Estimates, from a fitted model

For each compound: ML-estimated static dielectric constant; ML-estimated formation enthalpy [eV/atom]
Cu2OMoO3: 7.4, -1.3
Hg0.8Ba0.2Se: 21.2, -0.66
Fe0.83Sr0.17O [Fm-3m]: 19.0, -1.8
FeBr2O6: 8.2, -0.33
H6C2W2O13: 7.5, -1.5
Ba3MgN2O: 39.1, -1.3
BeClF: 4.01, -2.6
CaEuTiVO7: 19.7, -3.2
GeIN: 8.3, -0.12
Sr3SnPN5: 16.3, -1.0
EuCaO3 [Pnma]: 18.4, -3.2
K3Cd2I7: 7.7, -1.2
Mn3VH3Se2O11: 10.1, -1.6
KZnVO4: 7.7, -2.3
YbGeNbO6: 18.8, -2.9
Cd4H4PdS6O26: 6.9, -1.4